ML-r2SCAN gives Lu2Ra3O5Se [P4/mmm] a hole mass (in the ab plane) of 0.93 m_e. ML-r2SCAN gives Y3O3Se [R-3] a hole mass (in the ab plane) of 3.05 m_e. ML-r²SCAN+rVV10 predicts that ZnLaKCl6 [P-31c] has a hole mass (in the ab plane) of 12.3 m_e. ML-r2SCAN predicts that α-niobium oxyphosphate has a hole mass (in the ab plane) of 2.67 m_e.